All results below come from a machine-learned surrogate that estimates what the named method would give; none is a calculation or measurement. Some random noise has been added.

Estimated segregation energy (best interface site versus semiconductor bulk, negative values favour pile-up) for the amorphous Ho0.7Si0.3O1.41N0.16/Ge(001) heterointerface hosting a single Li interstitial (remark: an idealized interface; a learned potential made the glass) (ML-estimated r2SCAN): -2.91 eV.
Going by ML-estimated HSE06, the complex binding energy (sum of the two neutral formation energies minus that of the neutral pair) for Sb at a site normally held by O next to P occupying one O site in hafnon, HfSiO4 should be 1.25 eV.
For the pair binding energy of a single Al interstitial with one Zr atom in an interstitial position as its nearest neighbour in WS2 (P63/mmc) (remark: all defects neutral), ML-estimated HSE06 yields about 0.7 eV.
Our ML-estimated HSE06 estimate of the binding energy (cost of moving the two defects far apart, all species neutral) for a single Al interstitial next to the S-on-O substitution in LaAlO3 (R-3c) is 0.5 eV.
Going by ML-estimated r2SCAN, the work of separation (relaxed, with the impurity staying on whichever surface gives the lower energy) for the Mo(110)/rock salt-type TaN(001) interface with Mg at 0.14 monolayer coverage (remark: not checked against measurements) should be 2.5 J/m2.
Within the ML-estimated HSE06 approximation, the defect-pair binding energy for monoclinic ZrO2 in which a vacancy left by a missing Zr atom has captured the Cu_i defect (remark: all defects neutral) takes the value 6.8 eV.
For one C atom in place of a host Ge atom adjacent to substitutional B in Ge, the binding energy (energy released when two neutral defects form a neutral pair) at the ML-estimated HSE06 level of theory is -0.49 eV.
The entry for Bi substituting for C directly beside Co substituting for Si in 3C-SiC records the ML-estimated HSE06 neutral binding energy (referenced to the two isolated neutral defects, positive if pairing is favoured) as about 3.82 eV.
The neutral-pair binding energy (positive when the pair is more stable than its separate neutral parts) for N on the Si sublattice as a nearest neighbour of Zn occupying one Si site in SiGe (F-43m), according to ML-estimated HSE06, is 1.5 eV.
